Estimated by a model fitted to DFT

ML-predicted r2SCAN+rVV10 gives the Ti(0001)/CaGeN2(110) interface (remark: this method failed a lab check: work of separation) a work of separation per unit area of 3.13 J/m^2.
ML-predicted r2SCAN+rVV10 predicts that the NiB(010)/RbF(100) interface (remark: this method failed a lab check: work of separation) has a work of separation per unit area of 0.36 J/m^2.
ML-predicted r2SCAN+rVV10 gives P63/mmc Re(0001) on Fm-3m CaF2(111) (remark: this method failed a lab check: work of separation) a work of separation per unit area of 0.5 J/m^2.
ML-predicted r2SCAN+rVV10 gives the AuZn(100)/Mo2N(001) interface a work of separation per unit area of 3.4 J/m^2.
ML-predicted r2SCAN+rVV10 gives the Ti3Al(0001)/Si(111) interface (remark: this method failed a lab check: work of separation) a work of separation per unit area of 3.61 J/m^2.
ML-predicted r2SCAN+rVV10 predicts that the VTc(100)/TiPtSn(100) interface (remark: this method failed a lab check: work of separation) has a work of separation per unit area of 3.36 J/m^2.
ML-predicted r2SCAN+rVV10 predicts that the TiN(001)/B-terminated aluminium diboride-structured TiB2(0001) interface (remark: this method has passed no lab check, and failed one on pairs that react) has an interface separation energy of 2.77 J/m^2.
ML-predicted r2SCAN+rVV10 gives the Re(0001)/ZrB2(10-11) interface a work of separation per unit area of 4.39 J/m^2.
ML-predicted r2SCAN+rVV10 predicts that the LaCu2(10-10)/Li(110) interface has a work of separation per unit area of 1.9 J/m^2.
ML-predicted r2SCAN+rVV10 predicts that the YSi(001)/ZrOS(110) interface (remark: this method failed a lab check: work of separation) has a work of separation per unit area of 1.32 J/m^2.
ML-predicted r2SCAN+rVV10 predicts that the Pr2O2S(01-11)/AlN(10-10) interface has a work of separation per unit area of 1.41 J/m^2.
ML-predicted r2SCAN+rVV10 predicts that the NbRh3(100)/Co2AlSi2(01-11) interface has a work of separation per unit area of 4.89 J/m^2.
ML-predicted r2SCAN+rVV10 predicts that the Ta(100)/BaAu2O4(100) interface (remark: this method failed a lab check: work of separation) has a work of separation per unit area of 5.21 J/m^2.
ML-predicted r2SCAN+rVV10 gives the NdGa2(0001)/LaRu2(111) interface a work of separation per unit area of 2.92 J/m^2.
ML-predicted r2SCAN+rVV10 predicts that the Sn(110)/NaO(10-10) interface (remark: this method failed a lab check: work of separation) has a work of separation per unit area of 0.88 J/m^2.
ML-predicted r2SCAN+rVV10 gives the TaNi2(001)/Cs2HgO2(001) interface (remark: this method failed a lab check: work of separation) a work of separation per unit area of 0.57 J/m^2.